melt-quenched amorphous LaZrAlMgO$_x$N$_y$ (La:Zr:Al:Mg = 58:20:16:6, O:N = 66:34) / ML-r2SCAN+rVV10 (remark: a learned potential made the glass) / ρ: 5.6 g/cm^3